Estimated by a model fitted to DFT

Compound & Space group & Case & Theory & Migration barrier [eV] \\
\hline
tetragonal titanium dioxide (TiO2) & P42/mnm & Ti-vacancy-assisted migration of Ti-site Y, rutile, q=-5 & surrogate r2SCAN & 1.95 \\
orthorhombic titanium disilicide (TiSi2) & Fddd & Si-vacancy-assisted migration of Si-site Zr, C54 & estimated r2SCAN & 1.73 \\
hexagonal silicon nitride (Si3N4) & P63/m & N-vacancy-assisted migration of N-site Te, β-phase, q=+2 & estimated HSE06 & 5.28 \\
tetragonal strontium titanate (SrTiO3) & I4/mcm & O-vacancy-assisted migration of O-site F, tetragonal, q=+3 & surrogate r2SCAN & 0.63 \\
In2O3 & Ia-3 & C migration by the interstitial mechanism, bixbyite, charge 0 & estimated r2SCAN & 2.15 \\
monoclinic alumina (Al2O3) & C2/m & Mo interstitial migration, θ-phase, q=+1 & estimated r2SCAN & 0.61 \\
monoclinic zirconia (ZrO2) & P21/c & Co interstitial migration, monoclinic, q=+1 & surrogate HSE06 & 2.78 \\
monoclinic gallium oxide (Ga2O3) & C2/m & O-vacancy-assisted migration of O-site C, β-phase, q=+2 & surrogate r2SCAN & 2.39 \\
InP & F-43m & Ni migration by the interstitial mechanism, zinc-blende, charge +1 & surrogate r2SCAN & 0.53 \\
cubic germanium (Ge) & Fd-3m & O interstitial migration, diamond-cubic, q=-2 & ML-estimated r2SCAN & 1.22 \\
GeO2 & P3121 & C migration by the interstitial mechanism, α-quartz, charge +2 & estimated HSE06 & 1.41 \\
BAs & F-43m & Ca migration by the interstitial mechanism, zinc-blende, charge +2 & ML-estimated r2SCAN & 2.02 \\
hexagonal silicon carbide (SiC) & P63mc & Si-vacancy-assisted migration of Si-site La, 4H, q=-2 & ML-predicted r2SCAN & 3.58 \\
La2O3 & P-3m1 & Ta migration by the interstitial mechanism, hexagonal, charge +5 & estimated HSE06 & 2.21 \\
cubic zinc sulfide (ZnS) & F-43m & Li interstitial migration, zinc-blende, q=+1 & ML-r2SCAN & 0.62 \\
HfO2 & Pca21 & N migration by the interstitial mechanism, polar orthorhombic, charge +3 & ML-predicted r2SCAN & 0.93 \\